Output of a DFT surrogate.

## K<sub>14</sub>Zn<sub>7</sub>MoF<sub>31</sub> (P-1, No. 2)
ML-r²SCAN+U and HSE06 results
electronic permittivity: 2.11

## Ni<sub>2</sub>YSbO<sub>6</sub> (R3, No. 146)
ML-PBEsol+U results
electronic permittivity: 4.57